Learned estimates of DFT results for materials that may not exist (not calculations):

Compound  Symmetry  Theory  Density of states at the Fermi energy [per eV per atom]
tetragonal Au7ZnGe2Sb2  I4/mmm, #139  ML-DFT (r2SCAN)  0.38
orthorhombic Ta7B2  Pmmm, #47  ML-DFT (r2SCAN)  0.66
tetragonal TaPdPtCu  I-4m2, #119  ML-DFT (r2SCAN)  0.34
orthorhombic GdAu2Se2  Pmmn, #59  ML-DFT (r2SCAN)  0.17
monoclinic BaMg9Fe3  C2/m, #12  ML-DFT (r2SCAN)  0.55
orthorhombic Sr3RhZn  Pmmn, #59  ML-DFT (r2SCAN)  0.60
monoclinic SiV2Se6  P2, #3  ML-r2SCAN+rVV10  0.14
Ge2Ga  Cmcm  ML-DFT (r2SCAN)  0.17
monoclinic Ag8AuZn2  C2/m, #12  ML-DFT (r2SCAN)  0.25
monoclinic Ir2Cu3Zn2  C2/m, #12  ML-DFT (r2SCAN)  0.42
La4PtAl12  Im-3m  ML-DFT (r2SCAN)  0.26
orthorhombic SrMg4Pd  Immm, #71  ML-DFT (r2SCAN)  0.50
orthorhombic Mn3Ag4Au4  Immm, #71  ML-DFT (r2SCAN)  0.30
rhombohedral Zr3Sc2Cu5MoPt2  R3m, #160  ML-DFT (r2SCAN)  0.60
tetragonal Ba2MgCa7  P-4m2, #115  ML-DFT (r2SCAN)  1.0
tetragonal La2NiMg7  I4_1md, #109  ML-DFT (r2SCAN)  0.67